These calculated values have been blurred a little, so none is exact.

If you need the metastable transition level above valence band (0/-1) for a vacancy–H defect pair (V$_\text{O}$–H$_\text{i}$) in tetragonal O4 Si1 Zr1 (I4$_1$/amd, no. 141), approximate DFT-r2SCAN gives 4.83 eV.
If approximate PBE0 is used for a vacancy of La next to a vacancy of O in hexagonal La2O3 (P-3m1) (remark: the host may rearrange around v_La–v_O(+1)), the resulting transition level above valence band (+1/-1) is 1.47 eV.
The approximate DFT-HSE06 value of the segregation energy (from the interior of Si) for Ge on (110) Si with B substitution for either Ge or Si at the interface (1.59 x 10^14 cm^-2) is -0.44 eV.
Evaluating the binding energy (positive if they attract) (between neutral defects) for a F–Mg defect pair (F$_\text{O}$–Mg$_\text{Zn}$) in wurtzite ZnO with approximate DFT-HSE06 gives 1.0 eV.
The approximate DFT-HSE06 data give the binding energy (positive if they attract) (between neutral defects) for Mg on Ga's site next to interstitial Ga in β-Ga2O3 (C2/m) as 3.85 eV.
Q: What is the approximate DFT-r2SCAN energy relative to the main interface site (as an interstitial, in the interface) for an interstitial chlorine atom at the interface of In$_{0.25}$Ga$_{0.75}$N grown on (0001)-oriented GaN (2.85 x 10^14 cm^-2)? A: about 0.0 eV.
The binding energy (positive if they attract) (Hf_Al(+1) + v_Al(-3) → Hf_Al–v_Al(-2)) obtained with approximate PBE0 for a Hf–vacancy defect pair (Hf$_\text{Al}$–V$_\text{Al}$) in wurtzite AlN (P6$_3$mc, no. 186) (remark: v_Al can rearrange into a lower defect) is 2.11 eV.
For a Σ5(210) copper grain boundary with carbon segregated to interstitial site 3 in a 2-fold supercell, approximate DFT-r2SCAN gives the segregation energy per defect as about -0.77 eV.
Q: What is the approximate r²SCAN+rVV10 work of separation for Sr(001) on ZrN(110)? A: about 2.06 J/m².
In the case of a HgI$_2$/GaSe heterobilayer (remark: this method failed a lab check: barrier for holes), the hole barrier from the lower sheet into the upper from approximate r²SCAN+rVV10 with HSE06 band edges is about -0.11 eV.
At the approximate r²SCAN+rVV10 with HSE06 band edges level, the conduction offset (film less substrate) for Pb$_2$ZrTiO$_6$(110) (I4mm) [perovskite (100)] on top of ZrO$_2$(001) (P4$_2$/nmc) is about -0.79 eV.
Approximate DFT-HSE06 puts the segregation energy (from the interior of Al0.5Ga0.5As) for an interstitial hydrogen atom at the interface of Al$_{0.5}$Ga$_{0.5}$As grown on (001)-oriented GaAs (1.56 x 10^14 cm^-2) at 0.06 eV.
Our approximate DFT-HSE06 estimate of the transition level above valence band (+2/0) for a Sn–Sn defect pair (Sn$_\text{Zn}$–Sn$_\text{Zn}$) in wurtzite ZnO (remark: at or just beyond a band edge in HSE06) is 2.14 eV.
